Machine-learning estimates, not calculations

Crystal	Space group	Case	Functional	Remark	Result
cubic yttrium(III) oxide	Ia-3, #206	calcium–arsenic defect pair (Ca_Y–As_Y)	ML-predicted DFT-HSE06	shallow levels aren't counted	transition level above valence band (-1/-3) 4.44 eV
C (carbon)	Fd-3m, #227	germanium–fluorine defect pair (Ge_C–F_C)	ML-estimated DFT-HSE06	shallow levels aren't counted	transition level above valence band (-1/-2) 4.41 eV
corundum (aluminium oxide)	-	nitrogen–lutetium defect pair (N_O–Lu_Al)	estimated DFT-HSE06	shallow levels aren't counted	transition level above valence band (+3/+1) 1.1 eV
quartz (silicon dioxide)	P3221, #154	sodium–fluorine defect pair (Na_i–F_i)	estimated DFT-HSE06	shallow levels aren't counted	transition level above valence band (0/-2) 7.52 eV
HfZrO4 (HZO)	Pc, #7	yttrium–hafnium defect pair (Y_Hf–Hf_Zr), chemically ordered alloy	ML-predicted DFT-HSE06	shallow levels aren't counted	transition level above valence band (-2/-3) 5.51 eV
monoclinic hafnium dioxide	-	nickel–indium defect pair (Ni_i–In_Hf)	estimated DFT-HSE06	shallow levels aren't counted	transition level above valence band (-1/-2) 5.4 eV
diamond cubic silicon	Fd-3m, #227	boron–silver defect pair (B_Si–Ag_Si)	estimated DFT-HSE06	shallow levels aren't counted	transition level above valence band (+1/0) 0.08 eV
wurtzite aluminum nitride	P63mc, #186	potassium–silicon defect pair (K_i–Si_N)	ML-estimated DFT-HSE06	shallow levels aren't counted	transition level above valence band (+2/+1) 1.69 eV
cubic zinc(II) sulfide	-	selenium–selenium defect pair (Se_S–Se_S)	estimated DFT-HSE06	shallow levels aren't counted	transition level above valence band (+2/+1) 0.15 eV
Si2N2O	Cmc21	Al on Si's site next to Ta on Si's site	ML-DFT-HSE06	shallow levels aren't counted	transition level above valence band (0/-1) 5.05 eV
4H-SiC	P63mc	P on Si's site next to interstitial Li	ML-DFT-HSE06	shallow levels aren't counted	transition level above valence band (+2/0) 2.4 eV
ZB gallium(III) arsenide	-	iron–tantalum defect pair (Fe_i–Ta_Ga)	ML-DFT-HSE06	shallow levels aren't counted	transition level above valence band (+2/+1) 0.58 eV